Values estimated by a neural network for real and hypothetical materials (not first-principles results).

Crystal & Symmetry & Case & Theory & Remark & Result \\
\hline
Cd3Se2S & Cc & Br atom occupying a Se lattice site & an ML model of the study of a defect (r2SCAN+rVV10, against HSE06's band edges) & further charges may be stable & ΔH_f of the defect at E_F = E_VBM + E_g/2 in its most favorable growth limit -0.28 eV \\
cadmium diphosphide & P4_32_12 & Zn atom occupying a Cd lattice site & an ML model of the study of a defect (r2SCAN, against HSE06's band edges) & further charges may be stable & ΔH_f of the defect at E_F = E_VBM + E_g/2 in its most favorable growth limit 0.05 eV \\
SnGeP4N8 & Pc & Si atom occupying a P lattice site & an ML model of the study of a defect (r2SCAN+rVV10, against HSE06's band edges, with one trapped carrier's self-interaction removed) & further charges may be stable & ΔH_f of the defect at E_F = E_VBM + E_g/2 in its most favorable growth limit 0.51 eV \\
ZnGa2TeSe3 & P1 & vacant Se site, defect formation energy minimized over growth conditions & ML-r2SCAN+rVV10 with HSE06 band edges & further charges may be stable & formation energy with the Fermi level at midgap 1.85 eV \\
potassium bromide & Cmcm & vacant K site & an ML model of the study of a defect (r2SCAN, against HSE06's band edges, with one trapped carrier's self-interaction removed) & further charges may be stable & ΔH_f of the defect at E_F = E_VBM + E_g/2 in its most favorable growth limit 0.11 eV \\
PbSnO3 & P4mm & Pb vacancy, in the growth that favours it most & ML-r2SCAN with HSE06 band edges & further charges may be stable & formation energy with the Fermi level at midgap 1.85 eV \\
BiGaTeO6 & P312 & O vacancy, in the growth that favours it most & ML-r2SCAN with HSE06 band edges & further charges may be stable & formation energy with the Fermi level at midgap 1.50 eV \\
Hg3CdS4 & I-42m & Al atom occupying a Hg lattice site, defect formation energy minimized over growth conditions & ML-r2SCAN+rVV10 with HSE06 band edges & further charges may be stable & formation energy with the Fermi level at midgap -0.56 eV \\
K2LiVO4 & C2/m & N atom occupying an O lattice site, defect formation energy minimized over growth conditions & ML-r2SCAN with HSE06 band edges & further charges may be stable & formation energy with the Fermi level at midgap 2.29 eV \\
Cd4CrON4 & I-4 & Zn atom occupying a Cd lattice site & an ML model of the study of a defect (r2SCAN+rVV10, against HSE06's band edges, with one trapped carrier's self-interaction removed) & further charges may be stable & ΔH_f of the defect at E_F = E_VBM + E_g/2 in its most favorable growth limit 0.44 eV \\
copper vanadium telluride & P-43m & Bi atom occupying a Te lattice site, defect formation energy minimized over growth conditions & ML-r2SCAN+rVV10 with HSE06 band edges & further charges may be stable & formation energy with the Fermi level at midgap 1.15 eV \\
BiInSe3 & R3m & Se on Bi's site, in the growth that favours it most & ML-r2SCAN+rVV10 with HSE06 band edges & further charges may be stable & formation energy with the Fermi level at midgap 0.84 eV \\